| formula | space group | functional | estimated minimum vertical gap between the valence and conduction bands [eV] |
|---|---|---|---|
| As2BCsRb2 | C2/c | ML-r2SCAN+rVV10 | 1.94 |
| As4BaSn2Zn | I-4 | ML-r²SCAN | 0.33 |
| SnTe16Zn15 | I-43m | ML-r2SCAN+rVV10 | 1.08 |
| CaCuS2ScSe | Cmcm | ML-r²SCAN | 1.12 |
| Bi3LuMo2O12 | C2/c | ML-r²SCAN | 3.09 |
| As4GeS7 | Cm | ML-r2SCAN+rVV10 | 1.02 |
| CdNi3O4 | I4/mmm | ML-HSE | 3.06 |
| ordered Cd0.8Hg0.2Te | I-4 | ML-r2SCAN+rVV10 | 0.77 |